AuAsTe [P-1]
functional: ML-r²SCAN+rVV10
plasma frequency: 4.1 eV

CaB2S4 [Fddd], B_{Ca}
functional: ML-HSE06
remark: further charges may be stable
acceptor ionization energy (0/-): 1.9 eV

Au(111) (Fm-3m)/ZnPdF6(11-20) (R-3) interface
functional: ML-r²SCAN+rVV10
remark: this method failed a lab check
work of separation: 0.7 J m-2

LiI [Fm-3m]
functional: ML-r²SCAN
remark: without LO-TO splitting
top zone-centre optical mode: 163 cm⁻¹

ordered Sn2SiSe1.5S2.5 [P1]
functional: ML-HSE06
predicted band gap: 2.1 eV

Cu2ZnSiTe2Se2 [C2], (001) surface plane, from the bulk band edges
functional: ML-r²SCAN
valence band maximum below the vacuum level: 4.9 eV

La5Mg4Zn4 [I4/m]
functional: ML-r²SCAN
modulus of rigidity: 16 GPa

Np2AgC2 [I4/mmm], (101) surface
functional: ML-r²SCAN
E_surf: 1.4 J m-2

interface of In0.1875Al0.625Ga0.1875As0.25Sb0.75 with AlGaAs (Al content 37.5%) on In0.75Al0.25As(001)
functional: ML-HSE06+SOC
remark: this method failed a lab check
conduction band offset Ec(Al0.375Ga0.625As) − Ec(In0.1875Al0.625Ga0.1875As0.25Sb0.75): -0.6 eV

AlAsS4 [I222]
functional: ML-r²SCAN+rVV10
remark: without LO-TO splitting
top zone-centre optical mode: 492 cm⁻¹

BaZnO2(01-12) (P3121)/SbI3(0001) (R-3) interface
functional: ML-r²SCAN+rVV10 with HSE06 band edges
valence band offset Ev(BaZnO2) − Ev(SbI3): -0.4 eV

In0.375Al0.625As/In0.1875Ga0.8125Sb on GaAs(001)
functional: ML-HSE06+SOC
remark: this method failed a lab check
conduction band offset Ec(In0.1875Ga0.8125Sb) − Ec(In0.375Al0.625As): -0.2 eV

C11H10B2O2Se2 [P-1]
functional: ML-r²SCAN+rVV10
effective mass of a hole (m*h): 4 m_0

SmV3B8 [P6/mmm]
functional: ML-r²SCAN
ΔHf: -0.7 eV per atom

SrCuTe2 [P21/c]
functional: ML-r²SCAN
bulk modulus B: 35 GPa

Pd9AgBi2 [P4/mmm]
functional: ML-r²SCAN
ΔHf: -0.2 eV per atom

InTa2N2 [Imma]
functional: ML-r²SCAN
ΔHf: -0.9 eV per atom

Sc5Nb3Sn3P3Au [Pnma]
functional: ML-r²SCAN
plasma frequency: 2.0 eV

Ni3Pt7 [P-1]
functional: ML-HSE06
predicted band gap: 0.0 eV

Pt2Si(112) (I4/mmm) on top of WS2(0001) (R3m)
functional: ML-r²SCAN+rVV10 with HSE06 band edges
remark: this method failed a lab check
Schottky barrier Φn: 0.8 eV

FeGaCl5 [Pbcn]
functional: ML-r²SCAN+U
ΔHf: -1.3 eV per atom

CeY6AlSbIr3O21 [R3m]
functional: ML-r²SCAN
effective mass of electrons: 11 m_0

RuPtAu2 [Pmma], (001) surface plane
functional: ML-BEEF-vdW, on RPBE's structures
H adsorption energy (BEEF-vdW): 0.1 eV

ZrFeIrSn [Cmc21]
functional: ML-r²SCAN
bulk modulus B: 159 GPa

interface of InGaAs (In content 12.5%) with InAlAs (In content 18.75%) on ZnS(001)
functional: ML-HSE06+SOC
remark: this method failed a lab check
valence band offset Ev(In0.125Ga0.875As) − Ev(In0.1875Al0.8125As): 0.5 eV

AgIn4Sn4 [I-42m]
functional: ML-r²SCAN
predicted band gap: 0.0 eV

BaCa2MgSe4 [Cmcm], neutral Se vacancy, Se-rich
functional: ML-r²SCAN+rVV10
defect formation enthalpy ΔHf: 4.5 eV

MoCoP2 [P63/mmc]
functional: ML-HSE06
predicted band gap: 0.0 eV

LiAlSn2P4 [I-4]
functional: ML-r²SCAN
bulk modulus B: 61 GPa

CdSnP2 [I-42d], Li on Cd's site
functional: ML-r²SCAN+rVV10 with HSE06 band edges
remark: further charges may be stable
acceptor ionization energy (0/-): 0.0 eV

Sc2GeO [I41/amd]
functional: ML-r²SCAN
modulus of rigidity: 65 GPa

Hf0.54Zn0.46O1.54 glass
functional: ML-r²SCAN+rVV10
remark: a learned potential made the glass
ΔE_form: -2.9 eV per atom